These calculated values have been blurred a little, so none is exact

A defect pair of N at the O position and C at the O position in HZO [Pc] (long-range-ordered alloy) was studied in approximate HSE06 (remark: C_O–N_O(+5) may not be converged; a level of C_O–N_O may be missing), where its E(+3/+5) - E_VBM equals 2.23 eV. Si on Zn's site next to Sn on Zn's site in wurtzite ZnO [P63mc] was studied in approximate HSE06 (remark: Si_Zn–Sn_Zn(+4) may not be converged), where its E(+2/+4) - E_VBM equals 1.32 eV. Within approximate HSE06, a defect pair of Na at an interstitial site and Al at the Si position in alpha-quartz silica is found to have an E(0/+1) - E_VBM of 0.72 eV. A defect pair of H at an interstitial site and antisite Si on the N sublattice in β-silicon nitride was studied in approximate HSE06, where its E(0/+2) - E_VBM equals 1.93 eV.